Surrogate-model predictions for materials that may not exist (not first-principles results):

ML-DFT-r2SCAN gives the Tl_Al + Al_Tl antisite pair in LaTlAl [Pnma] (charge: 0) an energy required to interchange two atoms on nearby lattice sites of 0.18 eV.
ML-DFT-r2SCAN gives Ca and Ta on each other's sites in CaTa11N12 [R32] (charge: 0) an energy required to interchange two atoms on nearby lattice sites of 4.09 eV.
ML-DFT-r2SCAN predicts that the Ti_Sc + Sc_Ti antisite pair in ScTi2SnN [P4/mmm] (charge: 0) has an energy required to interchange two atoms on nearby lattice sites of 0.86 eV.
ML-DFT-r2SCAN gives the Y_Mo + Mo_Y antisite pair in Mo6Y6C [Fd-3m] (charge: 0) an energy required to interchange two atoms on nearby lattice sites of 2.04 eV.
ML-DFT-r2SCAN predicts that the B_Te + Te_B antisite pair in B24TeW3O48 [P-3m1] (charge: 0) has an energy required to interchange two atoms on nearby lattice sites of 3.33 eV.
ML-DFT-r2SCAN predicts that the Ga_Zr + Zr_Ga antisite pair in Zr2Ga [I4/mmm] (charge: 0) has an energy required to interchange two atoms on nearby lattice sites of 1.69 eV.
ML-DFT-r2SCAN predicts that the Rh_Bi + Bi_Rh antisite pair in MgCoBi4Rh [P1] (charge: 0) has an energy required to interchange two atoms on nearby lattice sites of 2.52 eV.
ML-DFT-r2SCAN predicts that the Re_Ta + Ta_Re antisite pair in TaReBe [Cmcm] (charge: 0) has an energy required to interchange two atoms on nearby lattice sites of 1.83 eV.
ML-DFT-r2SCAN gives the Mg_Sb + Sb_Mg antisite pair in trirutile MgSb2O6 (charge: 0) an energy required to interchange two atoms on nearby lattice sites of 2.72 eV.
ML-DFT-r2SCAN predicts that the Ge_Os + Os_Ge antisite pair in LiNbOsGe [F-43m] (charge: 0) has an energy required to interchange two atoms on nearby lattice sites of 2.23 eV.
ML-DFT-r2SCAN predicts that B and Si on each other's sites in Sr3Si2B6O16 [P-1] (charge: 0) has an energy required to interchange two atoms on nearby lattice sites of 0.85 eV.
ML-DFT-r2SCAN gives the Cr_Co + Co_Cr antisite pair in CrCoP2 [Pmc2_1] (charge: 0) an energy required to interchange two atoms on nearby lattice sites of 1.07 eV.